Machine-learning estimates, not calculations

When Mo_int [+1] in GaSb in F-43m (zinc-blende) is calculated with ML-r2SCAN, the migration barrier is 1.05 eV.
We ran ML-predicted HSE06 on a complex of indium replacing a hafnium atom and substitutional sulfur on the oxygen sublattice in HfO2 in Pca21 and found that its binding energy (positive if they attract) (Fermi level at the host's own trapped hole's level) is 1.45 eV.
When an extra C atom between lattice sites immediately neighbouring B substituting for Ge in diamond-cubic Ge in Fd-3m is calculated with ML-estimated HSE06, the binding energy for B_Ge(-1) + C_i(+1) → B_Ge–C_i(0) is 1.3 eV.
We ran ML-estimated HSE06 on B on In's site next to Y on Ga's site in In0.5Ga0.5As, with In and Ga in alternate (001) planes (the real alloy is mostly random) and found that its binding energy at E_F = the conduction band's bottom is 0.31 eV.
We ran surrogate HSE06 on iron substituting for aluminum paired with a copper interstitial in α-Al2O3 and found that its binding energy (positive if they attract) (Fe_Al(-1) + Cu_i(+1) → Fe_Al–Cu_i(0)) is 1.12 eV.
When a nearest-neighbor pair of interstitial Hf and interstitial F in Hf0.5Zr0.5O2 in hafnia's polar orthorhombic form, with Hf and Zr in alternate (001) planes is calculated with surrogate HSE06, the stabilization energy of the pair in F_i(-1) + Hf_i(0) → F_i–Hf_i(-1) is 0.41 eV.
When K at an interstitial site and P occupying one O site side by side in β-Ga2O3 is calculated with ML-predicted HSE06 (remark: shallow levels aren't counted), the energy of the +4/+2 transition above the valence band top is 1.44 eV.
We ran estimated r2SCAN on Br interstitial, q = +3 in SiGe, ordered as zinc blende (the real alloy is random) and found that its long-range migration barrier is 1.73 eV.
When the nearest-neighbour pair of O on the Se sublattice and an extra Ni atom between lattice sites in zinc-blende ZnSe is calculated with ML-predicted HSE06, the fixed-charge binding energy for O_Se(0) + Ni_i(+1) → O_Se–Ni_i(+1) is 0.31 eV.
We ran ML-predicted HSE06 on the nearest-neighbour configuration of Sr occupying one Ga site and the Zn monovacancy in InGaZnO4 in P2/m (an ordered alloy) and found that its fixed-charge binding energy for Sr_Ga(-1) + v_Zn(+1) → Sr_Ga–v_Zn(0) is 1.47 eV.
When a F interstitial beside a N_O substitution in zincite (ZnO) is calculated with surrogate HSE06, the reaction energy gain for N_O(+1) + F_i(0) → N_O–F_i(+1) is 1.99 eV.
We ran ML-estimated r2SCAN on substitutional C on the O sublattice diffusing with a O vacancy carrying total charge +2 in ZrO2 in P21/c (monoclinic) and found that its migration barrier is 2.21 eV.